Estimates, from a fitted model

# ML-estimated band gap [electron volts]
Sn0.63Mg0.37Se, 1.11
NaScTe2S6, 1.74
As0.95EuLiSb0.05, 0.87
Dy1.5Y0.5Se3, 1.49
Cd0.85Al0.15O, 2.62
FeTlF3, 3.71
FeH5C3BrO5, 3.19
Eu3NbO7, 3.26
CeMg2H7Pd0.85Ni0.15, 1.33
K0.6Rb0.4GdS2, 3.73
RbZrTlSe3, 1.24
Eu4BaTi4O15, 3.10
B0.97C0.03N, 5.89
Cd0.7Zn0.3S, 2.68
Al0.02B0.98N, 5.99
Pr3Nd3Cr2O15, 1.99
PTeI, 1.57
WS1.95Te0.05, 1.98
HgGa2TeSe3, 1.71
Al0.05Ga0.95As, 1.48
B11La2O25Y2, 7.08
Sr5V4H2O14, 1.27
Ga1.98La0.02SnGeS6 (Fdd2), 2.09
Cd3N16Nb2Si3Sr10, 2.38